ML estimates for known or invented materials:

ML-r2SCAN predicts that amorphous HfO2 covered by SrTl (remark: a learned potential made the glass; this method failed a lab check) has an effective work function of the metal on the dielectric of 3.28 eV.
ML-r2SCAN+U gives Mg2Ag2O5 in No. 2 a predicted bandgap of 0.84 eV.
ML-r2SCAN predicts that a-SiO2-Y2O3-TiO2 (molar ratio 78.9:8.1:13) (remark: a learned potential made the glass) has a ΔE_form of -3.07 eV per atom.
ML-r2SCAN+rVV10 with HSE06 band edges predicts that RuAl (110) in contact with ThO2 (110) (fluorite type) has an electron Schottky barrier of 2.94 eV.
ML-r2SCAN+rVV10 predicts that TaRu (101)/MoN (10-10), lattice match 2 (remark: this method failed a lab check) has an interface separation energy of 4.39 J/m2.
ML-r2SCAN+rVV10 predicts that the (110) surface plane of TlAgMg in No. 216 has an E_vac − EF of 4.03 eV.
ML-r2SCAN gives the ZrNi2Si2/InAs (110) interface an energy per unit interface area of 1.08 J/m2.
ML-r2SCAN+U predicts that TiCrLaO6 in No. 163 (remark: without LO-TO splitting) has an ω_max(Γ) of 735 cm-1.
ML-r2SCAN with HSE06's shift gives a-Se47S24Ge16Sb13 (remark: a learned potential made the glass; this method failed a lab check) a predicted Tauc gap energy ET of 1.80 eV.
ML-r2SCAN gives the (101) surface plane of Ta3LaN6 in No. 11 an ionization potential (IP) of 5.27 eV.
ML-r2SCAN with hybrid band edges gives amorphous Al1O0.91P0.39 on InGaAs2 (remark: a learned potential made the glass; this method failed a lab check) a conduction band offset (barrier for electrons) of 2.59 eV.
an ML model of the study of adsorption in HSE06 (starting from r2SCAN's structures) predicts that the (114) surface plane of ordered MgTe0.8Se0.2 in No. 139 has a chlorine adsorption energy calculated with the HSE06 hybrid functional of -0.09 eV.
ML-HSE06 gives the (010) surface plane of wolframite-type WZnO4 (from the bulk band edges) an ionization potential (IP) of 8.16 eV.
ML-HSE06 gives AgB4N2H4Cl2 in C2/m a high-frequency dielectric constant of 3.11.
ML-PBEsol+U predicts that Rh2CaO4 in No. 227 has a high-frequency dielectric constant of 6.56.
an ML model of the study of adsorption in HSE06 (starting from r2SCAN's structures) gives the (112) surface of Li2CaGe2 in I4/mmm a hydrogen adsorption energy calculated with the HSE06 hybrid functional of -0.36 eV.
ML-r2SCAN with HSE06's shift gives amorphous As50Nb22Se28 (remark: a learned potential made the glass; this method failed a lab check) a predicted Tauc gap energy ET of 1.46 eV.
an ML model of a dielectric-dependent hybrid with spin–orbit coupling gives the junction between β-Al0.5In0.25Ga1.25O3 and β-Al1.25In0.5Ga0.25O3, pseudomorphic on β-AlIn0.5Ga0.5O3(−201) (remark: this method failed a lab check) a CBO (β-Al1.25In0.5Ga0.25O3 relative to β-Al0.5In0.25Ga1.25O3) of 0.40 eV.
ML-r2SCAN+rVV10 gives HfSiTe (2L) (remark: this method failed a lab check) a separation work of 0.442 J/m2.
ML-r2SCAN+rVV10 gives Ca12RbCsH19N5 in No. 6 a hole effective mass mp* of 5.9 m_e.
ML-r2SCAN+rVV10 predicts that a neutral O vacancy in Ge2WO5 in P21/c (O-rich) has a ΔEf of 4.36 eV.
ML-r2SCAN+rVV10 predicts that YNdSe3 in Pnma has a formation enthalpy of -2.21 eV per atom.
ML-r2SCAN gives MgHP in No. 187 a predicted bandgap of 0.90 eV.
ML-r2SCAN+rVV10 predicts that a-Ge42Te31S27 (remark: a learned potential made the glass) has a mass per unit volume of 4.53 g/cm^3.
ML-r2SCAN+U gives SnNiBi2O6 in No. 3 a hole effective mass mp* of 3.5 m_e.
ML-r2SCAN+rVV10 with HSE06 band edges gives the Li2Te (111)/hexagonal CdSe (10-10) heterojunction a VBO (Li2Te relative to CdSe) of 0.12 eV.
ML-r2SCAN predicts that the (131) surface plane of Pt3Mg2O8 in No. 12 has an ionization potential (IP) of 5.95 eV.
ML-r2SCAN+rVV10 predicts that CdSe in No. 186 (temperature: 300) has a directionally averaged lattice thermal conductivity κl at 300 K for a monoisotopic composition (Peierls–Boltzmann equation, r2SCAN) of 5.3 W/mK.
ML-r2SCAN gives Y2Ir3CuAs4 in P-4m2 a plasma energy ħω_p of 3.95 eV.
ML-r2SCAN+rVV10 predicts that monolayer GaS on Pt(110) has an unrelaxed interfacial cleavage energy of 1.27 J/m2.
ML-r2SCAN with HSE06 band edges predicts that the TiH2/N-terminated diamond (110) interface (remark: this method failed a lab check) has an electron Schottky barrier of 2.51 eV.
ML-r2SCAN+rVV10 gives Si2N2O (110)/InNbO4 (010) (remark: this method failed a lab check) an interface separation energy of 2.52 J/m2.